# ML estimates for materials that may not exist

Sr2GdTaO6 in P21/c by ML-r2SCAN meta-GGA (remark: without LO-TO splitting) => maximum zone-center phonon frequency (no LO-TO splitting) 791 cm^-1
HgTeS3 in P21/c by ML-r2SCAN meta-GGA (remark: without LO-TO splitting) => maximum zone-center phonon frequency (no LO-TO splitting) 378 cm^-1
ordered Rb2HfMg0.75Zn0.25S4 in P2/c by ML-r2SCAN meta-GGA (remark: without LO-TO splitting) => maximum zone-center phonon frequency (no LO-TO splitting) 373 cm^-1
Ba6Ra9U5O30 in Cmc21 by ML-r2SCAN meta-GGA (remark: without LO-TO splitting) => maximum zone-center phonon frequency (no LO-TO splitting) 747 cm^-1
Bi3Sn2AlCs2Te9 in P1 by ML-r2SCAN+rVV10 (remark: without LO-TO splitting) => maximum zone-center phonon frequency (no LO-TO splitting) 290 cm^-1
Sn2Ga3TiMg2O12 in P21 by ML-r2SCANh (remark: without LO-TO splitting) => maximum zone-center phonon frequency (no LO-TO splitting) 739 cm^-1
Cu2NaAsS4 in Pmn21 by ML-r2SCAN meta-GGA (remark: without LO-TO splitting) => maximum zone-center phonon frequency (no LO-TO splitting) 378 cm^-1
NaSi6N4 in P1 by ML-r2SCAN meta-GGA (remark: without LO-TO splitting) => maximum zone-center phonon frequency (no LO-TO splitting) 899 cm^-1